Neural-network predictions for materials that may not exist:

ML-r2SCAN predicts that GaSc4S3 in Cmmm, orthorhombic has an unscreened Drude plasma energy of 3.77 eV.

ML-r2SCAN predicts that Pd4Mg2Sc3 in C2/m, monoclinic has an unscreened Drude plasma energy of 3.87 eV.

ML-r2SCAN gives Y5Ge11 in Immm, orthorhombic an unscreened Drude plasma energy of 4.33 eV.

ML-r2SCAN gives Ta12FeAsP2Ru2 in P4/mcc, tetragonal an unscreened Drude plasma energy of 2.48 eV.

ML-r2SCAN gives CaRuSi2 in R-3m an unscreened Drude plasma energy of 4.21 eV.

ML-r2SCAN gives CrRh2Zn in Fm-3m an unscreened Drude plasma energy of 1.88 eV.

ML-r2SCAN gives In3PdSr3Si2 in P-62m, hexagonal an unscreened Drude plasma energy of 3.06 eV.

ML-r2SCAN gives BaSrMg9In7Cu2 in Amm2 an unscreened Drude plasma energy of 3.95 eV.

ML-r2SCAN gives Ga10PdSr2 in I4/mmm, tetragonal an unscreened Drude plasma energy of 4.86 eV.

ML-r2SCAN gives Zn5AuLa6 in Cmmm, orthorhombic an unscreened Drude plasma energy of 3.40 eV.

ML-r2SCAN predicts that MgGa4In2 in R-3m has an unscreened Drude plasma energy of 8.29 eV.

ML-r²SCAN+rVV10 predicts that BiMgSc4Te2 in P2/m, monoclinic has an unscreened Drude plasma energy of 2.76 eV.

ML-r2SCAN predicts that SnGa3Rh2Ca2 in C2, monoclinic has an unscreened Drude plasma energy of 4.30 eV.

ML-r2SCAN predicts that PtLa4 in Pm-3m, cubic has an unscreened Drude plasma energy of 3.58 eV.

ML-r2SCAN gives In2Ni2Ba in C2/m, monoclinic an unscreened Drude plasma energy of 3.79 eV.

ML-r2SCAN gives Ru2YFe in P4/mmm an unscreened Drude plasma energy of 4.75 eV.